Values estimated by a neural network for materials that may not exist.

With ML-r2SCAN+U, we obtain for Eu2Ni(SeO4)2(TeO3)2 (P-1) an effective mass of a hole (m*_h) of 10 m0.
With ML-r2SCAN+rVV10, we obtain for Rb2NbSeBr5 (I4mm) an effective mass of a hole (m*_h) of 1.4 m0.
With ML-r²SCAN, we obtain for Th3Re3H7S7 (C2/m, monoclinic) an effective mass of a hole (m*_h) of 2.2 m0.
Calculations on KRb3ZrAuF11 (Cmme, orthorhombic) with ML-r²SCAN yield an effective mass of a hole (m*_h) of 14 m0.
With ML-r2SCAN+rVV10, without spin-orbit coupling, averaged at 300 K, over all directions, we obtain for CsCeCuS3 (Cmcm) an average hole effective mass of 2.4 m0.
Calculations on BaCdZn2Be4Te8 (P-4, tetragonal) (carriers: holes) with ML-HSE06 with spin-orbit coupling where it matters, averaged at 300 K, over all directions yield a ⟨m_h*⟩ (HSE06) of 0.5 m0.
Calculations on Rb2ZrAs2 (P-4m2, tetragonal) with ML-r2SCAN+rVV10 yield an effective mass of a hole (m*_h) of 0.6 m0.
With ML-r2SCAN+U+rVV10, we obtain for Rb7Mn8TlHBr16Cl7 (P2_1/m, monoclinic) an effective mass of a hole (m*_h) of 7 m0.
With ML-r2SCAN+rVV10, we obtain for Cs2K4Sr6Co2I17 (Pmmn, orthorhombic) an effective mass of a hole (m*_h) of 11 m0.
Calculations on Na2AuPuO6 (C2/m, monoclinic) with ML-r²SCAN yield an effective mass of a hole (m*_h) of 2.7 m0.
Calculations on Se17H19NO3 (P2_1, monoclinic) with ML-r2SCAN+rVV10 yield an effective mass of a hole (m*_h) of 6 m0.
Calculations on CsAsO4 (I4_1md, tetragonal) with ML-r²SCAN yield an effective mass of a hole (m*_h) of 12 m0.
With ML-r2SCAN+rVV10, we obtain for C11H15ClN2O3S (P-1, triclinic) an effective mass of a hole (m*_h) of 12 m0.
Calculations on PbAu2SiSe2S2 (C2) with ML-r2SCAN+rVV10 yield an effective mass of a hole (m*_h) of 0.6 m0.
With an ML model of a calculation of effective masses (r2SCAN on HSE06's structure, without spin-orbit coupling), we obtain for Ti3PbO8 (P-4m2, tetragonal) an average hole effective mass of 2.7 m0.
Calculations on KLiSnSe3 (P2_1/m, monoclinic) with ML-r2SCAN+rVV10 yield an effective mass of a hole (m*_h) of 1.2 m0.
Calculations on CaYPtGaO5 (Cm, monoclinic) with ML-r²SCAN yield an effective mass of a hole (m*_h) of 1.6 m0.
With ML-r2SCAN+rVV10, we obtain for Tl12H22Br4S2 (P2_1, monoclinic) an effective mass of a hole (m*_h) of 1.2 m0.
Calculations on aluminum niobate (P2/c, monoclinic) with ML-r²SCAN yield an effective mass of a hole (m*_h) of 2.4 m0.
Calculations on K3CuPtPb6Cl19 (P1) with ML-r2SCAN+rVV10 yield an effective mass of a hole (m*_h) of 9 m0.
Calculations on Ag2SiO2S (Cmc2_1, orthorhombic) with ML-r2SCAN+rVV10, averaged at 300 K yield an average hole effective mass of 2.0 m0.
With ML-r²SCAN, we obtain for TiGa2SO4 (I4_122, tetragonal) an effective mass of a hole (m*_h) of 1.5 m0.
With ML-r²SCAN, we obtain for Li4ScRh3O8 (P2_1, monoclinic) an effective mass of a hole (m*_h) of 6 m0.
With ML-r²SCAN, we obtain for Na2MgCu2N2 (I41/amd) an effective mass of a hole (m*_h) of 1.3 m0.
Calculations on CsBiZnTe3 (P2_1/m, monoclinic) with ML-r2SCAN+rVV10 yield an effective mass of a hole (m*_h) of 0.9 m0.
With ML-r²SCAN, we obtain for LiMgVO4 (R-3, rhombohedral) an effective mass of a hole (m*_h) of 10 m0.
With ML-r²SCAN, we obtain for Sr2PtPbO6 (C2/m, monoclinic) an effective mass of a hole (m*_h) of 1.8 m0.
Calculations on BaSm2GaBi7O16 (Cmcm) with ML-r²SCAN yield an effective mass of a hole (m*_h) of 2.7 m0.
Calculations on BaAu2Te2 (I4_1/amd, tetragonal) with ML-r2SCAN+rVV10 yield an effective mass of a hole (m*_h) of 0.6 m0.
Calculations on KLiSnF6 (P-31c, trigonal) with ML-r²SCAN yield an effective mass of a hole (m*_h) of 34 m0.
Calculations on Ra2NpSnO6 (P-3m1, trigonal) with ML-r²SCAN yield an effective mass of a hole (m*_h) of 14 m0.
Calculations on VHSe2 (P6_3/mmc, hexagonal) with ML-r2SCAN+rVV10 yield an effective mass of a hole (m*_h) of 1.5 m0.